Estimates, from a fitted model

ML-estimated band gap E_g [eV]:
BaSi3Ag8O11 2.4
RbPb2F5 5.2
Y2Mg4Ga2Ag2Te11 1.2
Ga2Se0.23Te2.77 1.1
Tl6CoTe2PtO12 1.9
Y7KS11 2.5
Tl2Te2S 0.77
Hg3YTe4Br (P63mc) 1.4
TlSnI2.55F0.45 2.0
PbAu3Cl11 2.0
K0.98Rb0.02YSe2 3.2
Li3MoO4 1.5
NaLaO3 4.1
InAgMo0.16W1.84O8 3.1
Cs2Zn5As4 1.0
Rb3B20 2.0
La0.86Bi1.14S3 1.0
cubic ZnAg2Ge3S8 (Fd-3m, #227) 2.1
SrY3CuS7 2.1
K2Hg3(SiTe4)2 1.5
Ca0.91Fe0.09O (Fm-3m) 3.9
EuAg2FeSe4 1.0
CuF 2.6
tetragonal Zn2GeSiSb4 (I-4, #82) 0.71
Sr5Hf3F22 9.0
SrSn7P10 0.80
AlZn0.95InHg0.05Se4 2.5
Zn4Sb2I3 2.1
Cd0.9Co0.1Se 1.8
Ba2CeIrO6 1.0
orthorhombic Ba3Ge0.24Sb3.76S9 (Pnma, #62) 1.9
Ni0.46Mg1.54C3 1.9